Formula  Space group  Method  Vibrational free energy (600 K) [meV/atom]
triclinic Lu$_4$Ti$_3$O$_{12}$  P-1  ML-DFT (r2SCAN)  -48
cubic Zr$_2$Ni$_{21}$Zn$_6$  Fm-3m  ML-DFT (r2SCAN)  -130
monoclinic Fe$_3$Te$_{24}$Ru$_2$Rh$_{10}$  C2/m  ML-DFT (r2SCAN)  -183
CeO2  C2/m  ML-r2SCAN+U  -71
tetragonal HgIn$_2$S$_4$  P-42m  ML-r2SCAN+rVV10  -170
tetragonal Nd$_2$Ge$_2$O$_7$  P4$_1$2$_1$2  ML-DFT (r2SCAN)  -53
monoclinic Sr$_3$P$_3$N$_7$  P2/c  ML-DFT (r2SCAN)  -11
monoclinic Sr$_4$NdSb$_2$RhO$_{12}$  P2$_1$  ML-DFT (r2SCAN)  -72
tetragonal MgCd$_2$BeTe$_4$  I-4  ML-r2SCAN+rVV10  -193
monoclinic BaGa$_2$Te$_4$  Cm  ML-r2SCAN+rVV10  -235
monoclinic Sr$_3$Si$_2$O$_7$  P2$_1$/c  ML-DFT (r2SCAN)  -45
Bi2BeB2O7  P-421m  ML-r2SCAN+rVV10  -3
monoclinic Ca$_2$HoTaO$_6$  P2$_1$/c  ML-DFT (r2SCAN)  -66
HgF2  Pna21  ML-DFT (r2SCAN)  -160
CoLa2RhS6  P21/c  ML-DFT (r2SCAN)  -126
AcGaO3  R-3c  ML-r2SCAN+U  -77
orthorhombic LiPuO$_3$  Pnma  ML-DFT (r2SCAN)  -62
trigonal In$_2$VF$_6$  P-3m1  ML-DFT (r2SCAN)  -137
tetragonal AgCd$_2$AlSe$_4$  I-42m  ML-r2SCAN+rVV10  -199
hexagonal Na$_2$LiAs  P6$_3$/mmc  ML-DFT (r2SCAN)  -148
tetragonal Mn$_2$WS$_4$  I-42m  ML-r2SCAN+rVV10  -124
orthorhombic Ca$_2$Cd$_3$Br$_{10}$  Pnma  ML-r2SCAN+U+rVV10  -232
TiAl3-type TaGa$_3$  -  ML-DFT (r2SCAN)  -157
cubic RbAg$_3$S$_2$  Fd-3m  ML-DFT (r2SCAN)  -245